Properties predicted by machine learning for real and hypothetical materials.

Task: estimate the ML-r2SCAN+U result for monoclinic La6Mg13Mn6V3O34 (space group P2/c, #13).
Answer: E_form -2.96 eV atom⁻¹